Within ML-r²SCAN+rVV10, BaTh2ZnP4 (Cmcm) (remark: without LO-TO splitting) is found to have a maximum zone-center phonon frequency (no LO-TO splitting) of 354 cm⁻¹.

Within ML-r²SCAN+rVV10, BaPtSe3 (Pnma) (remark: without LO-TO splitting) is found to have a maximum zone-center phonon frequency (no LO-TO splitting) of 237 cm⁻¹.

Within ML-r²SCAN+rVV10, Hg4H8Li2O8 (P-1) (remark: without LO-TO splitting) is found to have a maximum zone-center phonon frequency (no LO-TO splitting) of 3759 cm⁻¹.

CoAuSe2 (P6_3/mmc) was studied in ML-DFT (r2SCAN) (remark: without LO-TO splitting), where its maximum zone-center phonon frequency (no LO-TO splitting) equals 325 cm⁻¹.

LaCuSe2 (P2_1/c) was studied in ML-DFT (r2SCAN) (remark: without LO-TO splitting), where its maximum zone-center phonon frequency (no LO-TO splitting) equals 198 cm⁻¹.

Within ML-DFT (r2SCAN), K2As2S5F2 (C2/c) (remark: without LO-TO splitting) is found to have a maximum zone-center phonon frequency (no LO-TO splitting) of 641 cm⁻¹.

CuSn2HgF12 (C2/c) was studied in ML-r²SCAN+U (remark: without LO-TO splitting), where its maximum zone-center phonon frequency (no LO-TO splitting) equals 625 cm⁻¹.

Ag2Mo3Hf4Ti3O24 (C2) was studied in ML-DFT (r2SCAN) (remark: without LO-TO splitting), where its maximum zone-center phonon frequency (no LO-TO splitting) equals 919 cm⁻¹.

Ni2C2O3H2Br2 (C2/c) was studied in ML-DFT (r2SCAN) (remark: without LO-TO splitting), where its maximum zone-center phonon frequency (no LO-TO splitting) equals 3239 cm⁻¹.

Within ML-r²SCAN+U, SrBi3Fe3GeO12 (R3) (remark: without LO-TO splitting) is found to have a maximum zone-center phonon frequency (no LO-TO splitting) of 742 cm⁻¹.

Within ML-PBEsol+U, InOF (P41212) (remark: without LO-TO splitting) is found to have a maximum zone-center phonon frequency (no LO-TO splitting) of 640 cm⁻¹.

Gd3YO6 (R-3) was studied in ML-DFT (r2SCAN) (remark: without LO-TO splitting), where its maximum zone-center phonon frequency (no LO-TO splitting) equals 593 cm⁻¹.

Ca2Eu2H4ICl3 (Ima2) was studied in ML-r²SCAN+rVV10 (remark: without LO-TO splitting), where its maximum zone-center phonon frequency (no LO-TO splitting) equals 1104 cm⁻¹.

Within ML-hybrid DFT (HSE06), Sr2YSbS6 (I-43m) (remark: without LO-TO splitting) is found to have a maximum zone-center phonon frequency (no LO-TO splitting) of 354 cm⁻¹.

Ba2O(SeO4) (C2/m) was studied in ML-DFT (r2SCAN) (remark: without LO-TO splitting), where its maximum zone-center phonon frequency (no LO-TO splitting) equals 891 cm⁻¹.

Sr3Ga2P4 (P2_1/c) was studied in ML-r²SCAN+rVV10 (remark: without LO-TO splitting), where its maximum zone-center phonon frequency (no LO-TO splitting) equals 347 cm⁻¹.

Within ML-r²SCAN+U, Sc7V9O24 (P1) (remark: without LO-TO splitting) is found to have a maximum zone-center phonon frequency (no LO-TO splitting) of 697 cm⁻¹.

Cu6Mn9O20 (Cmmm) was studied in ML-r²SCAN+U (remark: without LO-TO splitting), where its maximum zone-center phonon frequency (no LO-TO splitting) equals 659 cm⁻¹.

Cs3SbF12 (P-1) was studied in ML-DFT (r2SCAN) (remark: without LO-TO splitting), where its maximum zone-center phonon frequency (no LO-TO splitting) equals 683 cm⁻¹.

Y6CoSe5 (C2/m) was studied in ML-r²SCAN+rVV10 (remark: without LO-TO splitting), where its maximum zone-center phonon frequency (no LO-TO splitting) equals 240 cm⁻¹.

Ba2V4Te3O18 (C2/c) was studied in ML-DFT (r2SCAN) (remark: without LO-TO splitting), where its maximum zone-center phonon frequency (no LO-TO splitting) equals 960 cm⁻¹.

Within ML-DFT (r2SCAN), Ba2(CN2)F2 (P-3m1) (remark: without LO-TO splitting) is found to have a maximum zone-center phonon frequency (no LO-TO splitting) of 2137 cm⁻¹.

Within ML-DFT (r2SCAN), AgMgF3 (R-3c) (remark: without LO-TO splitting) is found to have a maximum zone-center phonon frequency (no LO-TO splitting) of 516 cm⁻¹.

Ge3WN6 (P3m1) was studied in ML-DFT (r2SCAN) (remark: without LO-TO splitting), where its maximum zone-center phonon frequency (no LO-TO splitting) equals 975 cm⁻¹.